Estimates, from a fitted model

Columns: ML-estimated atomic volume [Å³]; ML-estimated Debye characteristic temperature [kelvin]; ML-estimated bulk modulus K [GPa]
MnSn2In2 | 22.7 220 54
Ba10Sb13Ti6 | 33.8 190 37
BaAl4O7 [#227] | 13.29 520 120
Na2Mg2SrH6 | 13.70 470 32
Co7P6H9C6 | 10.10 440 71
CaMo2O11Si2Ti | 11.93 570 140
Yb21Co25 | 18.51 190 71
RbCu2Cs2C3N3O | 24.7 160 17